β-Al0.75In0.25GaO3/β-(Al0.375Ga0.625)2O3, (001) orientation, at the in-plane lattice constant of β-Al1.5In0.25Ga0.25O3 by an ML model of a dielectric-dependent hybrid + SOC (remark: this method failed a lab check) => CBO (β-Al0.75Ga1.25O3 relative to β-Al0.75In0.25GaO3) 0.3 eV
interface between BeCu and Si(110) by ML-DFT-r2SCAN => specific interfacial energy 1.1 J/m²